These calculated values have been blurred a little, so none is exact.

The predicted binding energy (positive if they attract) (La_Ca(-1) + O_F(-1) → La_Ca–O_F(-2)) for La on Ca's site next to O on F's site in CaF2 (Fm-3m) (remark: the host may rearrange around La_Ca–O_F(-2); the host may rearrange around La_Ca(-1)), using approximate HSE06, is 0.25 eV.
For reference, the approximate HSE06 metastable transition level above valence band (+1/0) for the Si_B–O_N pair in c-BN is about 2.95 eV.
With exchange and correlation described by approximate r²SCAN, the migration barrier (within the (0 0 1) plane) for interstitial hydrogen (H_i) diffusion in wurtzite BeO (P63mc, -1 charge state) is about 1.37 eV.
Approximate HSE06 (VASP, unrelaxed) | As for Si in plane 4 (site 4, with 4 Si as neighbours) at a contact of amorphous Ti0.50Si0.50 on Si, sample 14 | segregation energy from the bulk | -0.4 eV
Using approximate r²SCAN, we find that the unrelaxed work of separation for crystalline RuV in contact with a-Al2O3, interfacial oxygen 2 nm⁻² (remark: a learned potential made the glass) is 2.19 J/m².
Based on approximate r²SCAN, the migration barrier (in all three dimensions) for interstitial hydrogen (H_i) diffusion in zinc-blende BN (F-43m, -1 charge state) is estimated at about 0.95 eV.
Here the hole barrier from the lower sheet into the upper for PtTe2 on WSSe (remark: this method failed a lab check: barrier for holes) is given by approximate r2SCAN+rVV10 with HSE06 band edges as about -0.42 eV.
At the approximate r²SCAN level, the migration barrier (in all three dimensions) for migration of the F_O–V_O pair in MgO (+1 charge state) (remark: At the highest saddle the closed shell isn't the lowest electronic state) is 4.59 eV.
Within approximate r²SCAN, the activation energy of diffusion for Pd migration by the vacancy mechanism in Ag (Fm-3m, fcc, on Ag's site, paired with a vacancy of Ag) comes to 2.31 eV.
Within approximate r²SCAN, the segregation energy (from the interior of Si) for F_i at the Ge/Si(001) heterointerface (0.84×10¹⁴ per cm²) comes to about -0.26 eV.
